Predictions of a model fitted to DFT for real and hypothetical materials (not simulated directly):

- β-Al0.75In0.5Ga0.75O3/β-Al0.75In0.25GaO3 on β-Ga2O3(010): an ML model of a dielectric-dependent hybrid + spin-orbit coupling (remark: this method failed a lab check) ΔE_c (β-Al0.75In0.25GaO3 relative to β-Al0.75In0.5Ga0.75O3) 0.57 eV
- NaNbO3–CaHf0.25Sn0.75O3 heterointerface (substrate: KTaO3(001)): an ML model of a dielectric-dependent hybrid + spin-orbit coupling (remark: this method failed a lab check) ΔE_c (CaHf0.25Sn0.75O3 relative to NaNbO3) 1.67 eV
- La0.5Y0.5Sc0.25In0.75O3–Ba0.5Ca0.5Zr0.25Hf0.75O3 heterointerface (substrate: SrTiO3(001)): an ML model of a dielectric-dependent hybrid + spin-orbit coupling (remark: this method failed a lab check) ΔE_c (Ba0.5Ca0.5Zr0.25Hf0.75O3 relative to La0.5Y0.5Sc0.25In0.75O3) -0.32 eV
- β-Al0.5In0.5GaO3–β-(Al0.625Ga0.375)2O3 heterointerface (substrate: β-AlGaO3(010)): an ML model of a dielectric-dependent hybrid + spin-orbit coupling (remark: this method failed a lab check) ΔE_c (β-Al1.25Ga0.75O3 relative to β-Al0.5In0.5GaO3) 1.59 eV
- β-(In0.125Ga0.875)2O3–β-(Al0.75In0.25)2O3 heterointerface (substrate: β-Ga2O3(001)): an ML model of a dielectric-dependent hybrid + spin-orbit coupling (remark: this method failed a lab check) ΔE_c (β-Al1.5In0.5O3 relative to β-In0.25Ga1.75O3) 0.95 eV
- β-Al0.5Ga1.5O3/β-Al1.25In0.5Ga0.25O3 on β-Al0.75In0.5Ga0.75O3(−201): an ML model of a dielectric-dependent hybrid + spin-orbit coupling (remark: this method failed a lab check) ΔE_c (β-Al1.25In0.5Ga0.25O3 relative to β-Al0.5Ga1.5O3) 0.40 eV
- BiScO3–SrSn0.5Ti0.5O3 heterointerface (substrate: SmScO3(001)): an ML model of a dielectric-dependent hybrid + spin-orbit coupling (remark: this method failed a lab check) ΔE_c (SrSn0.5Ti0.5O3 relative to BiScO3) 0.53 eV
- β-Al1.25Ga0.75O3/β-Al0.5Ga1.5O3 on β-Ga2O3(001): an ML model of a dielectric-dependent hybrid + spin-orbit coupling (remark: this method failed a lab check) ΔE_c (β-Al0.5Ga1.5O3 relative to β-Al1.25Ga0.75O3) -0.72 eV
- LaScO3/Sr0.5Ca0.5Sn0.25Ti0.75O3 on SrTiO3(001): an ML model of a dielectric-dependent hybrid + spin-orbit coupling (remark: this method failed a lab check) ΔE_c (Sr0.5Ca0.5Sn0.25Ti0.75O3 relative to LaScO3) -2.48 eV
- β-(Al0.375Ga0.625)2O3–β-AlIn0.5Ga0.5O3 heterointerface (substrate: β-Al0.5Ga1.5O3(010)): an ML model of a dielectric-dependent hybrid + spin-orbit coupling (remark: this method failed a lab check) ΔE_c (β-AlIn0.5Ga0.5O3 relative to β-Al0.75Ga1.25O3) -0.83 eV
- PbZrO3–AgTa0.75Sb0.25O3 heterointerface (substrate: KSbO3(001)): an ML model of a dielectric-dependent hybrid + spin-orbit coupling (remark: this method failed a lab check) ΔE_c (AgTa0.75Sb0.25O3 relative to PbZrO3) -0.23 eV
- SrZrO3–Sr0.5Pb0.5HfO3 heterointerface (substrate: Sr0.5Ca0.5SnO3(001)): an ML model of a dielectric-dependent hybrid + spin-orbit coupling (remark: this method failed a lab check) ΔE_c (Sr0.5Pb0.5HfO3 relative to SrZrO3) -0.57 eV
- CaSn0.75Ge0.25O3/K0.5Na0.5SbO3 on NaTaO3(001): an ML model of a dielectric-dependent hybrid + spin-orbit coupling (remark: this method failed a lab check) ΔE_c (K0.5Na0.5SbO3 relative to CaSn0.75Ge0.25O3) -2.56 eV
- β-Ga2O3–β-Al0.5In0.5GaO3 heterointerface (substrate: β-Al0.75In0.25GaO3(010)): an ML model of a dielectric-dependent hybrid + spin-orbit coupling (remark: this method failed a lab check) ΔE_c (β-Al0.5In0.5GaO3 relative to β-Ga2O3) -0.11 eV
- KTa0.75Sb0.25O3–KTa0.25Sb0.75O3 heterointerface (substrate: SrZr0.5Ti0.5O3(001)): an ML model of a dielectric-dependent hybrid + spin-orbit coupling (remark: this method failed a lab check) ΔE_c (KTa0.25Sb0.75O3 relative to KTa0.75Sb0.25O3) -1.31 eV
- β-Al0.5In0.25Ga1.25O3/β-Al1.25Ga0.75O3 on β-In0.5Ga1.5O3(001): an ML model of a dielectric-dependent hybrid + spin-orbit coupling (remark: this method failed a lab check) ΔE_c (β-Al1.25Ga0.75O3 relative to β-Al0.5In0.25Ga1.25O3) 0.75 eV
- Y0.5Bi0.5ScO3–PbTiO3 heterointerface (substrate: NdGaO3(001)): an ML model of a dielectric-dependent hybrid + spin-orbit coupling (remark: this method failed a lab check) ΔE_c (PbTiO3 relative to Y0.5Bi0.5ScO3) -1.73 eV
- Ba0.5Pb0.5Ti0.75Ge0.25O3/YInO3 on AgNbO3(001): an ML model of a dielectric-dependent hybrid + spin-orbit coupling (remark: this method failed a lab check) ΔE_c (YInO3 relative to Ba0.5Pb0.5Ti0.75Ge0.25O3) 1.59 eV
- Sr0.5Ca0.5SnO3/CaZrO3 on NaSbO3(001): an ML model of a dielectric-dependent hybrid + spin-orbit coupling (remark: this method failed a lab check) ΔE_c (CaZrO3 relative to Sr0.5Ca0.5SnO3) 1.49 eV
- CaSnO3/SrHf0.75Sn0.25O3 on LaScO3(001): an ML model of a dielectric-dependent hybrid + spin-orbit coupling (remark: this method failed a lab check) ΔE_c (SrHf0.75Sn0.25O3 relative to CaSnO3) 2.25 eV
- β-Al1.5Ga0.5O3/β-AlIn0.25Ga0.75O3 on β-Ga2O3(010): an ML model of a dielectric-dependent hybrid + spin-orbit coupling (remark: this method failed a lab check) ΔE_c (β-AlIn0.25Ga0.75O3 relative to β-Al1.5Ga0.5O3) -0.85 eV
- PbZr0.75Ge0.25O3–SrSnO3 heterointerface (substrate: KNb0.5Sb0.5O3(001)): an ML model of a dielectric-dependent hybrid + spin-orbit coupling (remark: this method failed a lab check) ΔE_c (SrSnO3 relative to PbZr0.75Ge0.25O3) -0.20 eV
- β-Al1.25In0.5Ga0.25O3–β-(Al0.625Ga0.375)2O3 heterointerface (substrate: β-Ga2O3(−201)): an ML model of a dielectric-dependent hybrid + spin-orbit coupling (remark: this method failed a lab check) ΔE_c (β-Al1.25Ga0.75O3 relative to β-Al1.25In0.5Ga0.25O3) 0.39 eV
- β-Al1.25In0.25Ga0.5O3–β-(Al0.625Ga0.375)2O3 heterointerface (substrate: β-Ga2O3(−201)): an ML model of a dielectric-dependent hybrid + spin-orbit coupling (remark: this method failed a lab check) ΔE_c (β-Al1.25Ga0.75O3 relative to β-Al1.25In0.25Ga0.5O3) 0.23 eV
- NaNbO3–PbTiO3 heterointerface (substrate: Ba0.5Pb0.5Ti0.25Ge0.75O3(001)): an ML model of a dielectric-dependent hybrid + spin-orbit coupling (remark: this method failed a lab check) ΔE_c (PbTiO3 relative to NaNbO3) 0.22 eV
- β-In0.25Ga1.75O3/β-Al1.5In0.5O3 on β-AlGaO3(−201): an ML model of a dielectric-dependent hybrid + spin-orbit coupling (remark: this method failed a lab check) ΔE_c (β-Al1.5In0.5O3 relative to β-In0.25Ga1.75O3) 1.03 eV
- β-Al0.25In0.25Ga1.5O3–β-AlIn0.25Ga0.75O3 heterointerface (substrate: β-Al1.25In0.5Ga0.25O3(001)): an ML model of a dielectric-dependent hybrid + spin-orbit coupling (remark: this method failed a lab check) ΔE_c (β-AlIn0.25Ga0.75O3 relative to β-Al0.25In0.25Ga1.5O3) 0.51 eV
- Ba0.5Pb0.5HfO3–Sr0.5Pb0.5HfO3 heterointerface (substrate: PbZr0.25Sn0.75O3(001)): an ML model of a dielectric-dependent hybrid + spin-orbit coupling (remark: this method failed a lab check) ΔE_c (Sr0.5Pb0.5HfO3 relative to Ba0.5Pb0.5HfO3) 0.23 eV
- PbZr0.25Ti0.75O3/Ba0.5Pb0.5ZrO3 on Sr0.5Pb0.5ZrO3(001): an ML model of a dielectric-dependent hybrid + spin-orbit coupling (remark: this method failed a lab check) ΔE_c (Ba0.5Pb0.5ZrO3 relative to PbZr0.25Ti0.75O3) 1.52 eV
- SrHf0.25Ti0.75O3/LaScO3 on YScO3(001): an ML model of a dielectric-dependent hybrid + spin-orbit coupling (remark: this method failed a lab check) ΔE_c (LaScO3 relative to SrHf0.25Ti0.75O3) 2.50 eV
- LaAl0.25In0.75O3–KTaO3 heterointerface (substrate: GdScO3(001)): an ML model of a dielectric-dependent hybrid + spin-orbit coupling (remark: this method failed a lab check) ΔE_c (KTaO3 relative to LaAl0.25In0.75O3) -1.93 eV
- KTaO3/LaScO3 on SrSnO3(001): an ML model of a dielectric-dependent hybrid + spin-orbit coupling (remark: this method failed a lab check) ΔE_c (LaScO3 relative to KTaO3) 2.51 eV